glassy Se<sub>0.35</sub>Sb<sub>0.31</sub>As<sub>0.19</sub>Ga<sub>0.15</sub> | an ML model of a learned potential | ρ 5.30 g cm⁻³